{"formula": "P-3m1 BaMg2As2(0001) on I41/a CaMoO4(001)", "xc": "ML-r²SCAN+rVV10 with HSE06 band edges", "barrier height for holes going from BaMg₂As₂ to CaMoO₄ [eV]": 4.26}
{"formula": "Fm3̄m ScN (100) deposited on R3̄m CdCN₂ (112̄0)", "xc": "ML-r²SCAN+rVV10 with HSE06 band edges", "barrier height for holes going from ScN to CdCN₂ [eV]": 1.17}
{"formula": "Fd-3m Ge(110) on I4/mmm Sr2ZnN2(001)", "xc": "ML-r²SCAN+rVV10 with HSE06 band edges", "barrier height for holes going from Ge to Sr₂ZnN₂ [eV]": 0.37}
{"formula": "Fm3̄m HgF₂ (100) deposited on F4̄3m GaAs (110)", "xc": "ML-r²SCAN+rVV10 with HSE06 band edges", "barrier height for holes going from HgF₂ to GaAs [eV]": -2.25}
{"formula": "I4̄2m Cu₂HgGeS₄ (110) deposited on I4₁/a HfGeO₄ (112)", "xc": "ML-r²SCAN+rVV10 with HSE06 band edges", "barrier height for holes going from Cu₂HgGeS₄ to HfGeO₄ [eV]": 2.75}
{"formula": "P6₃/mmc MoSe₂ (0001) deposited on I4/mmm Na₄OBr₂ (001)", "xc": "ML-r²SCAN+rVV10 with HSE06 band edges", "barrier height for holes going from MoSe₂ to Na₄OBr₂ [eV]": 0.26}
{"formula": "P6₃/mmc LaSeF (0001) deposited on Pnna GeAsSe (001)", "xc": "ML-r²SCAN+rVV10 with HSE06 band edges", "barrier height for holes going from LaSeF to GeAsSe [eV]": 1.13}
{"formula": "P4₂/mnm MgF₂ (110) deposited on P6₃/mmc MoSe₂ (0001)", "xc": "ML-r²SCAN+rVV10 with HSE06 band edges", "barrier height for holes going from MgF₂ to MoSe₂ [eV]": -6.06}
{"formula": "I4̄2d ZnCN₂ (110) deposited on P3̄m1 Ba₃MgNb₂O₉ (011̄1), lattice match 3", "xc": "ML-r²SCAN+rVV10 with HSE06 band edges", "barrier height for holes going from ZnCN₂ to Ba₃MgNb₂O₉ [eV]": 0.77}
{"formula": "Pa-3 ZnSe2(100) on I-42d CuGaSe2(110)", "xc": "ML-r²SCAN+rVV10 with HSE06 band edges", "barrier height for holes going from ZnSe₂ to CuGaSe₂ [eV]": -0.10}
{"formula": "P63/mmc MoTe2(0001) on P-62m CaAgAs(10-10)", "xc": "ML-r²SCAN+rVV10 with HSE06 band edges", "barrier height for holes going from MoTe₂ to CaAgAs [eV]": -1.18}
{"formula": "I4/mmm Ba₃In₂O₆ (001) deposited on P6₃/mmc MoSe₂ (0001)", "xc": "ML-r²SCAN+rVV10 with HSE06 band edges", "barrier height for holes going from Ba₃In₂O₆ to MoSe₂ [eV]": -0.15}